Wherever a method is named below, the value is a machine-learned estimate of what it would give, not a calculation or measurement. Some random noise has been added.

Density functional theory with ML-predicted HSE06 puts the defect-pair binding energy for the nearest-neighbour configuration of Al at an interstitial site and a single Mo interstitial in germanium (remark: all defects neutral) at 1.23 eV.
System: the dopant-decorated vacancy TeGe3V in Si (Fd-3m); functional: ML-predicted HSE06; full dissociation energy (cost of separating the cluster into a vacancy and individual dopants, all neutral): 4.2 eV.
For Ag on the Ge sublattice directly beside the Bi-on-Si substitution in SiGe (F-43m), the neutral-state binding energy expected from ML-predicted HSE06 is 1.5 eV.
For reference, the ML-predicted HSE06 pair binding strength (energy by which the neutral pair lies below its separate neutral constituents) for Si (Fd-3m) containing Mn substituting for Si and W on a host lattice site as nearest neighbours is 1.7 eV.
The ML-predicted HSE06 data give the pair dissociation energy (energy needed to split the neutral pair into isolated neutral defects) for an interstitial Al atom as a nearest neighbour of N at a site normally held by Si in SiGe (F-43m) as about 3.28 eV.
Turning to a vacancy whose nearest neighbours include one In and two Al in silicon (remark: all defects neutral), the ML-predicted HSE06 total binding energy amounts to 4.1 eV.
If you need the neutral-pair binding energy (positive when the pair is more stable than its separate neutral parts) for the Br-on-Si substitution in the first coordination shell of Ta on the Ge sublattice in SiGe, ordered as zinc blende (the real alloy is random), ML-predicted HSE06 gives 1.23 eV.
For the binding energy (energy released when two neutral defects form a neutral pair) for Sn at a site normally held by Ge directly beside the O-on-Si substitution in SiGe, ordered as zinc blende (the real alloy is random), the ML-predicted HSE06 value is 0.85 eV.
For reference, the ML-predicted HSE06 binding energy (neutral pair relative to its separate neutral parts, positive if bound) for SiGe, ordered as zinc blende (the real alloy is random) with the Pd interstitial sitting right next to Ga at a site normally held by Ge is about 0.99 eV.
The ML-predicted HSE06 functional places the defect-pair binding energy (all species neutral, positive for attraction) for an extra H atom between lattice sites immediately neighbouring the H interstitial in SiGe (F-43m) at about 2.3 eV.
The ML-predicted HSE06 complex binding energy (sum of the two neutral formation energies minus that of the neutral pair) for Sn at a site normally held by Si paired with the Mg_Si substitutional defect at nearest-neighbour distance in SiGe, ordered as zinc blende (the real alloy is random) is 0.3 eV.
Going by ML-predicted HSE06, the defect-pair binding energy (all species neutral, positive for attraction) for a single Na atom replacing Si immediately neighbouring S occupying one Ge site in SiGe, ordered as zinc blende (the real alloy is random) should be 3.1 eV.
Based on ML-predicted HSE06, the defect binding energy (pair and separate parts all uncharged, positive means bound) for the first-neighbour pair formed by the S interstitial and substitutional Cr in germanium is estimated at 1.4 eV.
The entry for substitutional C on the Si site and In at a site normally held by Si in adjacent positions in the silicon lattice records the ML-predicted HSE06 pair binding energy (energy of the isolated neutral defects minus that of the neutral pair) as 0.83 eV.
For a single In atom replacing Si and substitutional Li on the Si site side by side in SiGe, the pair binding energy (energy of the isolated neutral defects minus that of the neutral pair) at the ML-predicted HSE06 level of theory is about 0.2 eV.
Here the total neutral-cluster binding energy for a monovacancy with one Si and two N substituted in its first shell in germanium is given by ML-predicted HSE06 as 3.4 eV.
With the ML-predicted HSE06 functional, the binding energy (separated minus paired, all defects neutral) for germanium containing a single Ti interstitial and Mo occupying one Ge site as nearest neighbours works out to 1.9 eV.
The value we adopt for the ML-predicted HSE06 complex binding energy (sum of the two neutral formation energies minus that of the neutral pair) of a substitutional P atom adjacent to the Pd interstitial in silicon is 0.3 eV.
